Estimated by a model fitted to DFT

With ML-estimated HSE06, we obtain for a pair made of Cl in an interstitial position and N in an interstitial position in 4H-SiC (space group P6_3mc) a binding energy (positive if they attract) (Fermi level at mid-gap) of 1.75 eV.
With ML-estimated HSE06, we obtain for Ag on Si's site next to interstitial vanadium (V, which isn't a vacancy) in diamond cubic Si (space group Fd-3m) a binding energy (positive if they attract) (Ag_Si(-1) + vanadium_i(+1) → Ag_Si–vanadium_i(0)) of 1.85 eV.